Predictions of a model fitted to DFT for real and hypothetical materials (not calculations):

Ru₂NbO [I4/mmm], (112) surface plane by ML-r²SCAN → work function φ 4.4 eV
Pt3AuIn4 [P-3m1], (10-12) surface by ML-r²SCAN → work function φ 4.4 eV
manganese carbonate [R3c], at 300 K by ML-r2SCAN+U → isotope-pure lattice thermal conductivity (LTC) 5 W/mK
Zn2B2SeS3 [C2], Se vacancy by ML-r2SCAN with HSE06 band edges (remark: further charges may be stable) → acceptor level (−/0) above E_v 2.0 eV
TbPdCu4 [F-43m] by ML-r²SCAN → intraband plasma frequency 4.4 eV
Mg₂PdGa [P6₃/mmc], (101̄1) surface plane by ML-r²SCAN → work function φ 3.5 eV
SnO₂(100) (rutile structure) with a Pb(111) overlayer by ML-r2SCAN+rVV10 with HSE06 band edges → n-type Schottky barrier height -0.7 eV
YNbIn₄Pt₄Au₇ [I4̄m2], (112) surface plane by ML-r²SCAN → work function φ 4.4 eV